Machine-learning estimates, not calculations

| Crystal | Method | Work of separation [J/m²] |
|---|---|---|
| cubic strontium oxide (100)/triclinic HZO(001) [baddeleyite (001)] stack | surrogate r2SCAN+rVV10 | 1.59 |
| orthorhombic molybdenum diphosphide (111)/hexagonal niobium diboride (10-11) stack | surrogate r2SCAN+rVV10 | 2.29 |